amorphous Sc61Ta39 oxide | ML-r2SCAN with HSE06's shift (remark: a learned potential made the glass; this method failed a lab check) | predicted optical band gap E<sub>g</sub> from the Tauc plot 4.96 eV
ZrO<sub>2</sub>–GeO<sub>2</sub> glass (88 mol% ZrO<sub>2</sub>, 12 mol% GeO<sub>2</sub>) | ML-r2SCAN with HSE06's shift (remark: a learned potential made the glass; this method failed a lab check) | predicted optical band gap E<sub>g</sub> from the Tauc plot 5.10 eV
(ZrO<sub>2</sub>)<sub>0.93</sub>(Al<sub>2</sub>O<sub>3</sub>)<sub>0.053</sub>(Nb<sub>2</sub>O<sub>5</sub>)<sub>0.016</sub> glass | ML-r2SCAN with HSE06's shift (remark: a learned potential made the glass; this method failed a lab check) | predicted optical band gap E<sub>g</sub> from the Tauc plot 4.88 eV
(HfO<sub>2</sub>)<sub>0.802</sub>(Ta<sub>2</sub>O<sub>5</sub>)<sub>0.108</sub>(Y<sub>2</sub>O<sub>3</sub>)<sub>0.09</sub> glass | ML-r2SCAN with HSE06's shift (remark: a learned potential made the glass; this method failed a lab check) | predicted optical band gap E<sub>g</sub> from the Tauc plot 5.06 eV
(HfO<sub>2</sub>)<sub>0.734</sub>(Y<sub>2</sub>O<sub>3</sub>)<sub>0.13</sub>(TiO<sub>2</sub>)<sub>0.136</sub> glass | ML-r2SCAN with HSE06's shift (remark: a learned potential made the glass; this method failed a lab check) | predicted optical band gap E<sub>g</sub> from the Tauc plot 4.44 eV
amorphous W53Y22La20Si5 oxide | ML-r2SCAN with HSE06's shift (remark: a learned potential made the glass; this method failed a lab check) | predicted optical band gap E<sub>g</sub> from the Tauc plot 4.43 eV
(SiO<sub>2</sub>)<sub>0.743</sub>(B<sub>2</sub>O<sub>3</sub>)<sub>0.144</sub>(Al<sub>2</sub>O<sub>3</sub>)<sub>0.054</sub>(SrO)<sub>0.06</sub> glass | ML-r2SCAN with HSE06's shift (remark: a learned potential made the glass; this method failed a lab check) | predicted optical band gap E<sub>g</sub> from the Tauc plot 7.39 eV
(Ta<sub>2</sub>O<sub>5</sub>)<sub>0.399</sub>(ZnO)<sub>0.378</sub>(TeO<sub>2</sub>)<sub>0.224</sub> glass | ML-r2SCAN with HSE06's shift (remark: a learned potential made the glass; this method failed a lab check) | predicted optical band gap E<sub>g</sub> from the Tauc plot 4.42 eV
Ti<sub>14</sub>Mg<sub>8</sub>S<sub>78</sub> glass (at.%) | ML-r2SCAN with HSE06's shift (remark: a learned potential made the glass; this method failed a lab check) | predicted optical band gap E<sub>g</sub> from the Tauc plot 1.88 eV
Ti<sub>0.52</sub>Sr<sub>0.37</sub>La<sub>0.11</sub>O<sub>0.74</sub>N<sub>0.56</sub> glass | ML-r2SCAN with HSE06's shift (remark: a learned potential made the glass; this method failed a lab check) | predicted optical band gap E<sub>g</sub> from the Tauc plot 3.29 eV
amorphous Al89In11 oxynitride with 16% N | ML-r2SCAN with HSE06's shift (remark: a learned potential made the glass; this method failed a lab check) | predicted optical band gap E<sub>g</sub> from the Tauc plot 4.00 eV
Zr<sub>20</sub>As<sub>5</sub>Se<sub>75</sub> glass (at.%) | ML-r2SCAN with HSE06's shift (remark: a learned potential made the glass; this method failed a lab check) | predicted optical band gap E<sub>g</sub> from the Tauc plot 1.52 eV